{"formula": "GaSe2", "sg": "#1", "case": "point defect C(Se)", "xc": "ML-HSE06", "remark": "further charges may be stable", "(0/−) defect level above the top of the valence band [eV]": 0.99}
{"formula": "GaN", "sg": "F-43m", "case": "Si on Ga's site", "xc": "ML-r²SCAN with HSE06 band edges", "remark": "further charges may be stable", "(0/−) defect level above the top of the valence band [eV]": 3.40}
{"formula": "CuAlGeSb4", "sg": "#82", "case": "point defect Cu(Ge)", "xc": "ML-HSE06", "remark": "further charges may be stable", "(0/−) defect level above the top of the valence band [eV]": 0.01}
{"formula": "Cs2Ce2Se3S", "sg": "#2", "case": "point defect V(Se)", "xc": "ML-HSE06", "remark": "further charges may be stable", "(0/−) defect level above the top of the valence band [eV]": 2.46}
{"formula": "Cs2SeOF4", "sg": "#63", "case": "point defect V(Se)", "xc": "ML-DD-RSH-CAM", "remark": "further charges may be stable", "(0/−) defect level above the top of the valence band [eV]": 5.29}
{"formula": "CaZn(CO3)2", "sg": "#148", "case": "point defect Co(Zn)", "xc": "ML-DD-RSH-CAM", "remark": "further charges may be stable", "(0/−) defect level above the top of the valence band [eV]": 6.79}
{"formula": "Mg2YSbN4", "sg": "Pmn21", "case": "Li on Mg's site", "xc": "ML-r²SCAN with HSE06 band edges", "remark": "further charges may be stable", "(0/−) defect level above the top of the valence band [eV]": 0.94}
{"formula": "Ca2P2S6", "sg": "#14", "case": "point defect Rh(S)", "xc": "ML-r²SCAN with HSE06 band edges", "remark": "further charges may be stable", "(0/−) defect level above the top of the valence band [eV]": 2.19}
{"formula": "Ca5Ga2As6", "sg": "#55", "case": "point defect P(As)", "xc": "ML-r²SCAN with HSE06 band edges", "remark": "further charges may be stable", "(0/−) defect level above the top of the valence band [eV]": 0.78}
{"formula": "AlNbMoO7", "sg": "P21/m", "case": "interstitial Nb", "xc": "ML-HSE06", "remark": "further charges may be stable", "(0/−) defect level above the top of the valence band [eV]": 3.67}
{"formula": "Mg2ZrZn2Ga2O9", "sg": "#81", "case": "point defect C(Zn)", "xc": "ML-HSE06", "remark": "further charges may be stable", "(0/−) defect level above the top of the valence band [eV]": 4.39}
{"formula": "BeGa2Ag2Se4S", "sg": "#2", "case": "point defect V(Ga)", "xc": "ML-r²SCAN with HSE06 band edges", "remark": "further charges may be stable", "(0/−) defect level above the top of the valence band [eV]": 0.60}
{"formula": "Ca3BN3", "sg": "#123", "case": "point defect Mn(Ca)", "xc": "ML-DD-RSH-CAM", "remark": "further charges may be stable", "(0/−) defect level above the top of the valence band [eV]": 1.48}
{"formula": "AlGe3N5", "sg": "#33", "case": "point defect Mg(Al)", "xc": "ML-DD-RSH-CAM", "remark": "further charges may be stable", "(0/−) defect level above the top of the valence band [eV]": 1.34}
{"formula": "Ba2Sn", "sg": "#62", "case": "point defect In(Sn)", "xc": "ML-DD-RSH-CAM", "remark": "further charges may be stable", "(0/−) defect level above the top of the valence band [eV]": 0.22}
{"formula": "AcInO2Se", "sg": "#11", "case": "point defect V(O)", "xc": "ML-HSE06", "remark": "further charges may be stable", "(0/−) defect level above the top of the valence band [eV]": 2.64}
{"formula": "Ca2SiGeP4", "sg": "I-42d", "case": "P vacancy", "xc": "ML-HSE06", "remark": "further charges may be stable", "(0/−) defect level above the top of the valence band [eV]": 1.04}
{"formula": "Zn2TeS", "sg": "Cm", "case": "Li on Zn's site", "xc": "ML-DD-RSH-CAM", "remark": "further charges may be stable", "(0/−) defect level above the top of the valence band [eV]": 0.05}
{"formula": "Ga7AlO12", "sg": "P-1", "case": "Rh on O's site", "xc": "ML-HSE06", "remark": "further charges may be stable", "(0/−) defect level above the top of the valence band [eV]": 3.28}
{"formula": "CaSc2O4", "sg": "#63", "case": "point defect Fe(Sc)", "xc": "ML-HSE06", "remark": "further charges may be stable", "(0/−) defect level above the top of the valence band [eV]": 2.77}
{"formula": "TeSe", "sg": "P1", "case": "N on Se's site", "xc": "ML-r²SCAN+rVV10 with HSE06 band edges", "remark": "further charges may be stable", "(0/−) defect level above the top of the valence band [eV]": 0.25}
{"formula": "BaMoO4", "sg": "#88", "case": "point defect V(O)", "xc": "ML-HSE06", "remark": "further charges may be stable", "(0/−) defect level above the top of the valence band [eV]": 5.48}
{"formula": "CuGaTe2", "sg": "#18", "case": "point defect Ga(Te)", "xc": "ML-HSE06", "remark": "further charges may be stable", "(0/−) defect level above the top of the valence band [eV]": 0.48}
{"formula": "AlN", "sg": "#186", "case": "point defect C(N)", "xc": "ML-HSE06", "remark": "further charges may be stable", "(0/−) defect level above the top of the valence band [eV]": 1.71}
{"formula": "CsCa2TmO4", "sg": "#14", "case": "point defect V(Cs)", "xc": "ML-r²SCAN with HSE06 band edges", "remark": "further charges may be stable; 4f levels left out", "(0/−) defect level above the top of the valence band [eV]": 0.84}
{"formula": "KCu2NbSe4", "sg": "Ama2", "case": "W on Nb's site", "xc": "ML-HSE06", "remark": "further charges may be stable", "(0/−) defect level above the top of the valence band [eV]": 2.08}
{"formula": "La2ScAlO6", "sg": "#14", "case": "point defect C(O)", "xc": "ML-DD-RSH-CAM", "remark": "further charges may be stable", "(0/−) defect level above the top of the valence band [eV]": 3.92}
{"formula": "C15H16O5", "sg": "#2", "case": "point defect Nb(H)", "xc": "ML-HSE06", "remark": "further charges may be stable", "(0/−) defect level above the top of the valence band [eV]": 3.07}
{"formula": "Sr2ZnBiP", "sg": "#11", "case": "point defect C(Bi)", "xc": "ML-r²SCAN+rVV10 with HSE06 band edges", "remark": "further charges may be stable", "(0/−) defect level above the top of the valence band [eV]": 0.03}
{"formula": "Lu3Ga5O12 garnet", "case": "point defect As(O)", "xc": "ML-HSE06", "remark": "further charges may be stable", "(0/−) defect level above the top of the valence band [eV]": 3.46}
{"formula": "Te", "sg": "#148", "case": "point defect Sb(Te)", "xc": "ML-DD-RSH-CAM", "remark": "further charges may be stable", "(0/−) defect level above the top of the valence band [eV]": 0.00}
{"formula": "SrMgZnN2", "sg": "#164", "case": "point defect In(Zn)", "xc": "ML-r²SCAN with HSE06 band edges", "remark": "further charges may be stable", "(0/−) defect level above the top of the valence band [eV]": 1.99}